Q: What does ML-r²SCAN+rVV10 give for LaZnGe3 (space group Cc)?
A: The predicted E_gap is 0.0 eV.

Q: What does ML-r2SCAN meta-GGA give for a (010)-oriented PbCs2S3 surface (space group C2/m)?
A: The ionization potential is 4.8 eV.

Q: What does ML-r²SCAN with HSE06's shift give for melt-quenched amorphous B29.4Al5.5Zr4.3O60.9 (remark: a learned potential made the glass; this method failed a lab check)?
A: The predicted Tauc band gap is 6.1 eV.

Task: estimate the ML-r²SCAN+rVV10 with HSE06 band edges result for Im-3m Ra(110) on R3m InSe(0001) (remark: this method failed a lab check).
Answer: n-type Schottky barrier 0.4 eV

Task: estimate the ML-r²SCAN+rVV10 result for SrThNiAsRh2 (space group P2_1/c).
Answer: shear modulus 33 GPa

Q: What does ML-HSE06+SOC give for GaSb/GaAs0.5P0.5 on GaAs0.9375Sb0.0625(001) (remark: this method failed a lab check)?
A: The conduction band discontinuity ΔE_c (positive if higher in GaAs0.5P0.5) is 0.0 eV.

Task: estimate the ML-RPBE result for a (001)-oriented Cu5Sc4Y surface (space group P4/mmm).
Answer: specific surface energy 1.2 J m-2

Q: What does ML-r2SCAN meta-GGA give for a (0001)-oriented Ho3Ge4Si surface (space group P-62c)?
A: The r²SCAN adsorption energy of H is -0.5 eV.

Q: What does ML-HSE06 hybrid DFT give for TlScLuRbI4Cl12 (space group P-1)?
A: The predicted E_gap is 2.5 eV.

Q: What does ML-r2SCAN meta-GGA give for GaTi3C (space group Cmc2_1)?
A: The formation energy is -0.7 eV/atom.

Task: estimate the ML-r2SCAN meta-GGA result for melt-quenched amorphous Al23.4Hf15.6O50.7N10.4 (remark: a learned potential made the glass).
Answer: static k value 14

Task: estimate the ML-r2SCAN meta-GGA result for Bi6Al2Co7 (space group C2/m).
Answer: shear modulus 24 GPa

Q: What does ML-HSE06 hybrid DFT give for Ti replacing Al in aluminium nitride (space group P6_3mc) (remark: further charges may be stable)?
A: The (0/-1) thermodynamic transition level above the valence band edge is 5.0 eV.

Q: What does ML-r²SCAN+rVV10 with HSE06 band edges give for rhombohedral PdCoO2(01-15)/monoclinic Ga2O3(100) (remark: this method failed a lab check)?
A: The n-type Schottky barrier is 0.7 eV.

Q: What does ML-HSE06 hybrid DFT give for Cd2Li2SeS2 (space group R-3m)?
A: The predicted E_gap is 2.4 eV.

Q: What does ML-HSE06 hybrid DFT give for a (01-12)-oriented CuGdO2 surface (space group R-3m) (from the bulk band edges)?
A: The ionization potential is 5.4 eV.